Rough figures, taken from calculations and perturbed at random.

The approximate HSE06 hybrid DFT (0/-) defect level above the top of the valence band for Mg on C's site next to P on C's site in C (Fd-3m) is about 3.07 eV.
The approximate r²SCAN+rVV10 with HSE06 band edges prediction for the valence band offset of CeO₂ with respect to GaP of Fm-3m CeO2(110) on F-43m GaP(110) is -2.5 eV.
Approximate r2SCAN meta-GGA | vacancy-mediated lithium diffusion on the beryllium sublattice in hexagonal BeO (P6₃mc, wurtzite, triply negative) (remark: The guest and the vacancy have formal charges of one sign, so they may repel, and be kept together only by the definition) | Em in the (0 0 1) plane | 1.58 eV
For reference, the approximate r2SCAN meta-GGA ΔE_seg (bulk Ge → interface) for interfacial Li_i in GaAs/Ge(110) (1.46 × 10¹⁴ atoms per square centimeter) is -0.04 eV.
The entry for Sb for Si in plane 4 (site 4, with 4 Si as neighbours) at a contact of amorphous Ti0.50Si0.50 on Si, sample 14 records the approximate HSE06 with spin–orbit coupling electron SBH shift as about -0.59 eV.
Note that the approximate HSE06 hybrid DFT Em in the (1 0 0) plane for fluorine diffusing interstitially in monoclinic HfO₂ (P2₁/c, monoclinic, singly negative) is about 2.28 eV.
With approximate HSE06 hybrid DFT, the (0/-) defect level below the bottom of the conduction band for the Ag_Cd–As_Te pair in CdTe (remark: the host may rearrange around Ag_Cd–As_Te(0)) is about 1.22 eV.
The short answer is that the approximate r2SCAN meta-GGA partition energy ΔE_part (Si₀.₇₅Ge₀.₂₅ − Si) for Sb substituting for Ge or Si at the Si₀.₇₅Ge₀.₂₅/Si(110) heterointerface (1.19 × 10¹⁴ atoms per square centimeter) (remark: the alloy is an ordered stand-in) is about 0.00 eV.
For an Al₀.₃₁₂₅Ga₀.₆₈₇₅As/In₀.₃₇₅Al₀.₆₂₅As₀.₃₇₅P₀.₆₂₅ heterostructure, strained to GaAs (001), we find the approximate HSE06 with spin–orbit coupling valence band offset of Al₀.₃₁₂₅Ga₀.₆₈₇₅As with respect to In₀.₃₇₅Al₀.₆₂₅As₀.₃₇₅P₀.₆₂₅ to be 0.52 eV.
The approximate r2SCAN meta-GGA prediction for the impurity segregation energy (interface minus bulk AlAs) of the Sn-for-Al or Sn-for-Ga substitution at the heterointerface of AlAs on (001)-oriented GaAs (0.78 × 10¹⁴ atoms per square centimeter) is 0.02 eV.
The approximate HSE06 hybrid DFT value of the (2+/+) defect level below the bottom of the conduction band for the Hf_Al–V_O pair in alpha-Al₂O₃ is about 5.0 eV.
Our approximate r2SCAN meta-GGA estimate of the (+/0) defect level above the top of the valence band for B on Al's site next to interstitial N in wurtzite AlN (P63mc) is 1.31 eV.
Based on approximate r2SCAN meta-GGA, the work of separation with slabs frozen at the interface geometry for the a-HfO₂–Cr₃Mo interface (remark: a learned potential made the glass) is estimated at about 2.78 J/m^2.
As for Mg migration by the interstitial mechanism in Si (Fd-3m, diamond-cubic, charge +2), the migration barrier for 3D diffusion with approximate r2SCAN meta-GGA comes out at 0.98 eV.
For a system consisting of the C_Al–Ge_Al pair in alpha-Al₂O₃ (remark: C_Al–Ge_Al(-2) has rearranged away from the named sites; the host may rearrange around C_Al–Ge_Al(-2)), the approximate r2SCAN meta-GGA (0/2-) defect level above the top of the valence band is about 4.61 eV.
For S substituting for Ge or Si at the interface between Si₀.₅Ge₀.₅ and the Ge(001) substrate (1.55 × 10¹⁴ atoms per square centimeter) (remark: the alloy is an ordered stand-in), we find the approximate r2SCAN meta-GGA solute energy relative to the main interface site (Ge site, third atomic layer on the Ge side) to be 0.3 eV.
